crystal  symmetry  system  method  remark  result
SiC  R3m  Ni on Si's site  ML-r2SCAN with HSE06 band edges  further charges may be stable  charge-state transition level (+/0) referenced to the VBM 0.78 eV
HfW2 on 3C-SiC(110)  -  -  ML-r2SCAN  -  specific interface energy γ_i 1.93 J/m²
LiInSeS  I2_12_12_1  vacant Li site  ML-r2SCAN with HSE06 band edges  further charges may be stable  charge-state transition level (0/−) referenced to the VBM 0.73 eV
Lu2Ga2Te3Se  R-3m  -  ML-r2SCAN  -  formation energy per atom -1.10 eV/atom